{"formula": "lanthanum indium sulfide La4In2S", "sg": "C2/m", "xc": "ML-r2SCAN+rVV10", "bulk modulus K [GPa]": 49}
{"formula": "ruthenium indium silicide Ru3InSi2", "sg": "Pmma", "xc": "ML-r²SCAN", "bulk modulus K [GPa]": 222}
{"formula": "Zr-Ni-Pd-Zn compound ZrNiPdZn", "sg": "F-43m", "xc": "ML-r²SCAN", "bulk modulus K [GPa]": 159}
{"formula": "zinc molybdenum oxide ZnMoO3", "sg": "Pm-3m", "xc": "ML-LDA", "bulk modulus K [GPa]": 249}